Machine-learning estimates, not calculations

Formula, Theory, Work of interfacial separation [J m-2]
fcc Al (111) deposited on orthorhombic Co2Si (001), ML-predicted r2SCAN+rVV10, 3.7
tetragonal RbAgO (110) deposited on orthorhombic GeSe (001), ML-predicted r2SCAN+rVV10, 0.4
Pm-3m RuAl(100) on P-6m2 WN(0001), ML-predicted r2SCAN+rVV10, 6.8
Fm-3m RbI(100) on I4/mmm SnF4(001), ML-predicted r2SCAN+rVV10, 0.1